Estimates, from a fitted model

For each compound: ML-estimated atomic volume [Å³/atom]; ML-estimated modulus of rigidity [GPa]; ML-estimated θ_D [kelvins]; ML-estimated formation energy [eV per atom]; ML-estimated room-temperature thermal conductivity [W/(m K)]
Cs6Al0.15Ga0.85Sb3 = 44.1, 6.4, 111, -0.59, 0.435
Cs2.2K0.8BiCl6 = 34.6, 8.6, 152, -1.8, 0.399
magnesium platinum antimonide (MgPtSb) = 20.4, 36.1, 261, -0.69, 47.5
Se4Cl2O (#33) = 26.7, 6.5, 144, -0.30, 0.90
EuClWO4 = 15.99, 33.1, 276, -2.7, 3.57
Ni2C5I4O2 = 25.3, 8.5, 156, -0.16, 3.12
GeBr3.2Co0.8 (#205) = 28.1, 8.4, 141, -0.63, 1.07
K2I4Pt = 41.5, 5.9, 114, -1.1, 0.72
Na3AsS3O = 21.5, 11.0, 259, -1.1, 1.10
Sb3Tb5 = 27.5, 37.9, 225, -1.1, 5.3
strontium samarium yttrium sulfide (Sr3SmYS6) = 25.3, 32.0, 286, -2.4, 1.15
SbN6Se0.4S7.6Cl5 = 22.4, 5.5, 170, 0.15, 1.52
LaAs3C3NClO13 = 16.06, 16.4, 289, -1.6, 1.96
Li6Ni6H9Br5O11 = 11.80, 22.3, 342, -1.4, 2.80
Rb3Ag4B18F20 = 13.99, 10.8, 248, -1.8, 1.38
potassium selenide (KSe2) = 31.2, 7.8, 165, -0.73, 0.86
Ag5CrSb2O8F2 = 13.53, 26.0, 251, -1.3, 1.02
CdGeN2 = 13.06, 76, 460, -0.13, 21.0
Si2SF6 = 16.91, 9.0, 246, -3.0, 2.83
Cu2KO7P2 = 12.90, 24.8, 370, -2.0, 2.95
BaCu2S4Si = 20.9, 30.5, 317, -1.1, 0.86
Nb6CoAs2O21 = 13.00, 55, 463, -2.4, 2.10
MnSnIr2 intermetallic (#225) = 15.31, 71, 250, -0.34, 27.2
sodium aluminum silver oxide (Na2Al5AgO11) = 11.23, 52, 552, -2.7, 5.0